Rough figures, taken from calculations and perturbed at random

We ran approximate HSE06 on the Ge_Y substitutional defect in the first coordination shell of the Y vacancy in C-type Y2O3 (remark: Ge_Y–v_Y(-4) may not be converged) and found that its binding energy (attraction positive) for Ge_Y(-1) + v_Y(-3) → Ge_Y–v_Y(-4) is -0.94 eV.

We ran approximate HSE06 on Ar(i) in charge state 0 in α-Al2O3 (remark: The lowest form's or the saddle's largest moves, in the smaller cell and then in HSE06, add up to over 0.8 Å, so HSE06's value is less sure) and found that its migration enthalpy (within the (0 0 1) plane) is 1.43 eV.

When Ta(i) [0] in SiGe (ordered zinc-blende, unpaired electrons: 1) is calculated with approximate HSE06 (remark: If the spin changes on the way, to 3 unpaired electrons, the barrier in r2SCAN could be as low as 2.05 eV; If the spin changes on the way, to 3 unpaired electrons, the barrier in HSE06 could be as low as 2.01 eV), the rate-limiting migration barrier (in all three dimensions) is 2.62 eV.

When Hf on Zr's site next to Nb on Zr's site in monoclinic ZrO2 (P21/c) is calculated with approximate HSE06, the energy gain upon Hf_Zr(0) + Nb_Zr(+1) → Hf_Zr–Nb_Zr(+1) is -0.17 eV.

We ran approximate HSE06 on N substituting for O paired with a vacancy on the O sublattice at nearest-neighbour distance in Hf0.5Zr0.5O2 in hafnia's polar orthorhombic form, with Hf and Zr in alternate (001) planes (remark: a level of N_O–v_O may be missing) and found that its binding energy for E_F pinned at the conduction band's bottom is -0.19 eV.

We ran approximate HSE06 on an extra, interstitial hydrogen atom beside oxygen in place of one carbon atom in 4H-SiC and found that its energy of the +1/-1 transition above the valence band top is 3.15 eV.

We ran approximate HSE06 on Si in place of one Hf atom next to substitutional Si on the Hf sublattice in ferroelectric orthorhombic HfO2 and found that its binding energy for Si_Hf(0) + Si_Hf(0) → Si_Hf–Si_Hf(0) is 0.97 eV.

When a complex of C substituting for O and Sn at a site normally held by Ga at nearest-neighbour separation in β-Ga2O3 (C2/m) is calculated with approximate HSE06, the binding energy (positive if they attract) (Fermi level at mid-gap) is -0.67 eV.

When the B_Si-V_O complex in α-quartz SiO2 (P3221) is calculated with approximate HSE06, the charge-conserving binding energy for B_Si(-1) + v_O(0) → B_Si–v_O(-1) is -0.08 eV.

We ran approximate r2SCAN on Mg migration by the vacancy mechanism in TaC (Fm-3m) (rock-salt, on Ta's site, paired with a vacancy of Ta) (remark: The lowest form has the vacancy as far from the guest as the definition allows, so they may repel, and be kept together only by the definition) and found that its diffusion barrier (in all three dimensions) is 5.03 eV.

When the +1 state of interstitial As atoms in C (Fd-3m) (diamond-cubic, unpaired electrons: 2) is calculated with approximate r2SCAN (remark: If the spin changes on the way, to 0 unpaired electrons, the barrier in r2SCAN could be as low as 7.98 eV; If the spin changes on the way, to 0 unpaired electrons, the barrier in HSE06 could be as low as 7.86 eV), the kinetic barrier to long-range diffusion (in all three dimensions) is 8.41 eV.

We ran approximate HSE06 on the first-neighbour pair formed by the N_O substitutional defect and N at a site normally held by O in wurtzite ZnO (P63mc) (remark: the host may rearrange around N_O–N_O(+3)) and found that its +3/+2 thermodynamic level (from VBM) is 1.11 eV.

We ran approximate HSE06 on nitrogen on the selenium site in bulk 2H-WSe2 and found that its 0/-1 thermodynamic level (from VBM) is 0.13 eV.

We ran approximate HSE06 on the Al vacancy as a nearest neighbour of one Be atom in place of a host Al atom in wurtzite AlN (remark: Be_Al–v_Al(-4) may not be converged; Be_Al–v_Al can rearrange into a lower defect) and found that its transition level below conduction band (-3/-4) is 1.67 eV.

When interstitial Sb in charge state +1 in silicon is calculated with approximate r2SCAN (remark: In r2SCAN a form with the displaced host atom further from the guest, or the host further rearranged, lies up to 0.3 eV below the lowest compact form), the migration energy (in all three dimensions) is 0.56 eV.

When a H_i interstitial beside a Si_Ga substitution in zinc-blende GaP (F-43m) is calculated with approximate HSE06, the association energy for Si_Ga(+1) + H_i(+1) → Si_Ga–H_i(+2) is -0.49 eV.